Machine-learning estimates, not calculations

tetragonal WB(001) deposited on cubic TbNiSb(110) by ML-r²SCAN+rVV10 (remark: this method failed a lab check: work of separation) -> work per unit area to separate the interface into two free surfaces 2.77 J/m2
cubic SiC₂N₄(100) deposited on cubic KZnF₃(100) by ML-r²SCAN+rVV10 -> work per unit area to separate the interface into two free surfaces 0.75 J/m2
hexagonal Mg(0001) deposited on cubic YZn(110) by ML-r²SCAN+rVV10 -> work per unit area to separate the interface into two free surfaces 1.68 J/m2
cubic ScSe(100) deposited on cubic TiW(111) [bcc (111)] by ML-r²SCAN+rVV10 -> work per unit area to separate the interface into two free surfaces 2.14 J/m2
cubic CdS(100) deposited on hexagonal YCuO₂(112̄0) by ML-r²SCAN+rVV10 -> work per unit area to separate the interface into two free surfaces 1.04 J/m2
C2/m Nb2Se(001) on P21/m Zn3Mo2O9(101) by ML-r²SCAN+rVV10 (remark: this method failed a lab check: work of separation) -> work per unit area to separate the interface into two free surfaces 0.7 J/m2
Fd-3m LiZn(100) on Ccce AuSn4(010) by ML-r²SCAN+rVV10 -> work per unit area to separate the interface into two free surfaces 1.55 J/m2
fcc Ag(110) deposited on cubic ScPt₃(100) by ML-r²SCAN+rVV10 -> work per unit area to separate the interface into two free surfaces 2.96 J/m2
cubic BaSnO₃(110) deposited on cubic GaAs(110) by ML-r²SCAN+rVV10 -> work per unit area to separate the interface into two free surfaces 1.44 J/m2
tetragonal Ti₅Si₄(101) deposited on tetragonal Mn₂Au(001) by ML-r²SCAN+rVV10 -> work per unit area to separate the interface into two free surfaces 3.33 J/m2
C2/m Hf2Te(100) on P4/nmm Ba2OTe(001) by ML-r²SCAN+rVV10 (remark: this method failed a lab check: work of separation) -> work per unit area to separate the interface into two free surfaces 0.61 J/m2
C40 TaGe₂(0001) deposited on bcc Li(111) by ML-r²SCAN+rVV10 -> work per unit area to separate the interface into two free surfaces 2.07 J/m2
tetragonal Cu₂WS₄(001) deposited on kesterite Cu₂ZnSnS₄(100) by ML-r²SCAN+rVV10 -> work per unit area to separate the interface into two free surfaces 0.23 J/m2
MoSi2-type TaNi₂(001) deposited on cubic InAs(100) by ML-r²SCAN+rVV10 (remark: this method failed a lab check: work of separation) -> work per unit area to separate the interface into two free surfaces 2.81 J/m2
I4/mmm VNi3(001) on P21 HfZrO4(001) [ferroelectric hafnia (100)] by ML-r²SCAN+rVV10 (remark: this method failed a lab check: work of separation) -> work per unit area to separate the interface into two free surfaces 3.07 J/m2
tetragonal Ta₄N₅(001) deposited on cubic NbC(100) by ML-r²SCAN+rVV10 -> work per unit area to separate the interface into two free surfaces 2.47 J/m2
α-Ti₃AlC₂(0001) deposited on tetragonal WSi₂(110) by ML-r²SCAN+rVV10 -> work per unit area to separate the interface into two free surfaces 4.86 J/m2
tetragonal YSi₂(001) deposited on L12 ThRh₃(110) by ML-r²SCAN+rVV10 -> work per unit area to separate the interface into two free surfaces 4.8 J/m2
orthorhombic Ni₂Ge(100) deposited on cubic V₃Ge(100) by ML-r²SCAN+rVV10 -> work per unit area to separate the interface into two free surfaces 3.66 J/m2
monoclinic NbSb₂(101̄) deposited on cubic LaNi₂(100) by ML-r²SCAN+rVV10 -> work per unit area to separate the interface into two free surfaces 2.29 J/m2
monoclinic Nb₂Se(001) deposited on tetragonal PtS(101) by ML-r²SCAN+rVV10 (remark: this method failed a lab check: work of separation) -> work per unit area to separate the interface into two free surfaces 1.39 J/m2
C15 HfMo₂(110) deposited on hcp Os(101̄0) by ML-r²SCAN+rVV10 -> work per unit area to separate the interface into two free surfaces 5.68 J/m2
tetragonal TiAl₃(001) deposited on hexagonal Zr(0001) by ML-r²SCAN+rVV10 -> work per unit area to separate the interface into two free surfaces 3.96 J/m2
AlB2-type YbSi₂(101̄1) deposited on cubic CsPbCl₃(110) by ML-r²SCAN+rVV10 (remark: this method failed a lab check: work of separation) -> work per unit area to separate the interface into two free surfaces 0.46 J/m2
cubic RbCl(100) deposited on cubic Li₂AgSb(100) by ML-r²SCAN+rVV10 -> work per unit area to separate the interface into two free surfaces 0.51 J/m2
cubic PtAl(111) deposited on rhombohedral RbTmS₂(0001) by ML-r²SCAN+rVV10 (remark: this method failed a lab check: work of separation) -> work per unit area to separate the interface into two free surfaces 0.48 J/m2
tetragonal SrNb₄O₆(001) deposited on cubic CrN(100) by ML-r²SCAN+rVV10 (remark: this method failed a lab check: work of separation) -> work per unit area to separate the interface into two free surfaces 2.58 J/m2
P21/c MoO2(10-1) on R-3 NiTiO3(0001) by ML-r²SCAN+rVV10 (remark: this method failed a lab check: work of separation) -> work per unit area to separate the interface into two free surfaces 0.92 J/m2
cubic Na₂Se(110) deposited on cubic AlP(110) by ML-r²SCAN+rVV10 -> work per unit area to separate the interface into two free surfaces 0.68 J/m2
β-BaCu₄S₃(011) deposited on orthorhombic GeSe(100) by ML-r²SCAN+rVV10 -> work per unit area to separate the interface into two free surfaces 0.48 J/m2
tetragonal Pd₄Se(001) deposited on tetragonal Ta₂Se(001) by ML-r²SCAN+rVV10 -> work per unit area to separate the interface into two free surfaces 1.49 J/m2
orthorhombic Zr₂Se(010) deposited on zircon-type YVO₄(100) by ML-r²SCAN+rVV10 (remark: this method failed a lab check: work of separation) -> work per unit area to separate the interface into two free surfaces 1.98 J/m2